A fitted model's guesses.

According to ML-r²SCAN + SOC, ScV2InW2O14 in P-6m2 has a r2SCAN band gap with spin-orbit coupling of 3.22 eV. At the ML-r²SCAN + SOC level, InF₂Br in #60 shows a r2SCAN band gap with spin-orbit coupling of 2.76 eV.